Formula	Functional	Remark	Electron injection barrier [eV]
I4/mmm Pt2Si(101) on Fm-3m MgSe(100)	ML-r2SCAN+rVV10 with HSE06 band edges	this method failed a lab check	1.1
bct In(001)/monoclinic MgNb₂O₆(101̄) interface, lattice match 4	ML-r2SCAN+rVV10 with HSE06 band edges	this method failed a lab check	0.7
cubic RhSi(111)/hexagonal GaN(0001)A interface	ML-r2SCAN+rVV10 with HSE06 band edges	this method failed a lab check	1.0
D03 LaMg₃(100)/spinel ZnCr₂O₄(110) interface	ML-r2SCAN+rVV10 with HSE06 band edges	this method failed a lab check	1.7
orthorhombic Ni₂Si(100)/tetragonal Cu₂HgSiTe₄(110) interface	ML-r2SCAN+rVV10 with HSE06 band edges	this method failed a lab check	0.4
rhombohedral Ni₃C(101̄4)/cubic RbF(100) interface	ML-r2SCAN+rVV10 with HSE06 band edges	this method failed a lab check	2.1
hexagonal FeSn(101̄0)/hexagonal AcCl₃(101̄0) interface	ML-r2SCAN+rVV10 with HSE06 band edges	this method failed a lab check	2.1
D03 LaMg₃(111)/spinel ZnRh₂O₄(111) interface	ML-r2SCAN+rVV10 with HSE06 band edges	this method failed a lab check	0.7
Pnma PtSi(101) on 4H SiC(10-10), fit 3	ML-r2SCAN+rVV10 with HSE06 band edges	this method failed a lab check	1.9
I4/m Ti5Se4(110) on Pbca HfO2(011)	ML-r2SCAN+rVV10 with HSE06 band edges	this method failed a lab check	1.5
tetragonal TiAl₃(001)/cubic MgSe(100) interface	ML-r2SCAN+rVV10 with HSE06 band edges	this method failed a lab check	0.2
face-centered cubic Pt(100)/tetragonal Ag₂BaGeS₄(100) interface	ML-r2SCAN+rVV10 with HSE06 band edges	this method failed a lab check	1.4